Surrogate-model predictions

Formula  Theory  Remark  Result
cubic Fe (110)/rhombohedral RbErO₂ (10-14) interface  ML-estimated r2SCAN+rVV10  this method failed a lab check: work of separation  work of separation per unit area 1.07 J/m²
Pm-3m LaMg(100) on Fd-3m Si(100)  ML-estimated r2SCAN+rVV10  this method failed a lab check: work of separation  work of separation per unit area 3.9 J/m²
TiSi₂ (010) [Cmcm]/tetragonal NiSi₃P₄ (102) interface  ML-estimated r2SCAN+rVV10  this method failed a lab check: work of separation  work of separation per unit area 2.45 J/m²
cubic ThN (110)/cubic TiW (110) [bcc (110)] interface  ML-estimated r2SCAN+rVV10  -  work of separation per unit area 3.12 J/m²
Pm-3m NbIr3(110) on P-6m2 TaN(10-11)  ML-estimated r2SCAN+rVV10  -  work of separation per unit area 5.54 J/m²
cubic ScSb (100)/tetragonal BaTiO₃ (100) interface  ML-estimated r2SCAN+rVV10  this method failed a lab check: work of separation  work of separation per unit area 1.58 J/m²
Pm-3m NbIr3(110) on P-3m1 AgScSe2(0001)  ML-estimated r2SCAN+rVV10  this method failed a lab check: work of separation  work of separation per unit area 2.16 J/m²
hcp Er (0001)/cubic TiNiSn (110) interface  ML-estimated r2SCAN+rVV10  this method failed a lab check: work of separation  work of separation per unit area 3.2 J/m²
cubic FeRh (100)/tetragonal TlInSe₂ (211) interface  ML-estimated r2SCAN+rVV10  this method failed a lab check: work of separation  work of separation per unit area 2.33 J/m²
C2/m CuAl(11-2) on I4/m Nb5Se4(100)  ML-estimated r2SCAN+rVV10  -  work of separation per unit area 1 J/m²
face-centered cubic Ag (100)/tetragonal BaTe₂ (101) interface  ML-estimated r2SCAN+rVV10  this method failed a lab check: work of separation  work of separation per unit area 1.2 J/m²
fcc Cu (100)/trigonal SnS₂ (0001) interface  ML-estimated r2SCAN+rVV10  this method failed a lab check: work of separation  work of separation per unit area 1.39 J/m²
hexagonal Hf₅Si₃ (0001)/hexagonal MnTe (10-10) interface  ML-estimated r2SCAN+rVV10  this method failed a lab check: work of separation  work of separation per unit area 1.96 J/m²
P63mc ZnO(11-20) on Pna21 ZnGeN2(010)  ML-estimated r2SCAN+rVV10  -  work of separation per unit area 3.34 J/m²
Fm-3m KH(110) on Fm-3m Mg2Ge(110)  ML-estimated r2SCAN+rVV10  -  work of separation per unit area 0.83 J/m²
I4/mmm HfH2(101) on I-42m Cu2CdSnS4(001)  ML-estimated r2SCAN+rVV10  this method failed a lab check: work of separation  work of separation per unit area 1.29 J/m²
α-Al (111)/rhombohedral Ti₅Al₂C₃ (0001) interface  ML-estimated r2SCAN+rVV10  -  work of separation per unit area 3.69 J/m²
Pm-3m LaZn(100) on Pnnm CrB4(101)  ML-estimated r2SCAN+rVV10  -  work of separation per unit area 3.31 J/m²
cubic ZrMo₂ (111)/bcc Nb (110) interface  ML-estimated r2SCAN+rVV10  -  work of separation per unit area 5.38 J/m²
Fm-3m Au(111) on Pbam Y4C5(010)  ML-estimated r2SCAN+rVV10  -  work of separation per unit area 2.49 J/m²
monoclinic MoO₂ (010)/trigonal SiO₂ (10-10) interface  ML-estimated r2SCAN+rVV10  this method failed a lab check: work of separation  work of separation per unit area 1.96 J/m²
face-centered cubic Ni (111)/cubic CdSe (111)A interface  ML-estimated r2SCAN+rVV10  this method failed a lab check: work of separation  work of separation per unit area 1.71 J/m²
delafossite PtCoO₂ (0001)/AuCu3-type TmIn₃ (100) interface  ML-estimated r2SCAN+rVV10  -  work of separation per unit area 4.82 J/m²
Fm-3m Cu(100) on Cmcm LaRh(001)  ML-estimated r2SCAN+rVV10  -  work of separation per unit area 2.47 J/m²
Fm-3m TiC(100) on Cmcm CaPtO3(011)  ML-estimated r2SCAN+rVV10  this method failed a lab check: work of separation  work of separation per unit area 2.65 J/m²
rhombohedral Sb (0001)/orthorhombic Ti₃B₄ (001) interface  ML-estimated r2SCAN+rVV10  -  work of separation per unit area 1.57 J/m²
trigonal Ta₂C (0001)/hexagonal TaSi₂ (10-10) interface  ML-estimated r2SCAN+rVV10  -  work of separation per unit area 4.41 J/m²
P63/mmc NiAs(10-10) on Fd-3m MgRh2O4(110)  ML-estimated r2SCAN+rVV10  this method failed a lab check: work of separation  work of separation per unit area 2.21 J/m²
CsCl-type PrCd (100)/tetragonal WO₃ (001) interface  ML-estimated r2SCAN+rVV10  this method failed a lab check: work of separation  work of separation per unit area 3.83 J/m²
cubic ScAl₃ (111)/hexagonal NbSe₂ (0001) interface  ML-estimated r2SCAN+rVV10  -  work of separation per unit area 1.66 J/m²
tetragonal InGaAs₂ (100) [zincblende (110)]/PbFCl-type LaSF (001) interface  ML-estimated r2SCAN+rVV10  -  work of separation per unit area 0.66 J/m²
In(101) on Bi2O3(010) (bismite structure)  ML-estimated r2SCAN+rVV10  this method failed a lab check: a work of adhesion's change between two substrates  interface separation energy 0.59 J/m²